Surrogate-model predictions

ML-r2SCAN+rVV10 with HSE06 band edges gives Bi-site Ni (Ni_Bi) in BaBi2Mn2 (space group No. 164) (remark: further charges may be stable) a transition level above valence band (0/-1) of 0.2 eV.